Estimates, from a fitted model

FeCd, ML-estimated Debye temperature θ_D: 280 K (RT)
Using NbTaTiAu (Im-3m)? Its ML-estimated θ_D is 298 K.
C₀.₇₅N₀.₂₅ | ML-estimated Debye temperature θ_D | 606 kelvins
SnSe16F4; ML-estimated characteristic Debye temperature; 140 kelvins
Q: What is the ML-estimated Debye temperature θ_D of Mn0.54Fe1.46?
A: 459 K.
Students should remember that Co₂TaO₂ has an ML-estimated characteristic Debye temperature of 364 K.
Hi all, just a reminder that the ML-estimated Debye temperature of SrCu₂As₀.₇₇Sb₁.₂₃ is 233 kelvin.
As a reference point, TbRu2P2 has an ML-estimated θ_D of 340 K.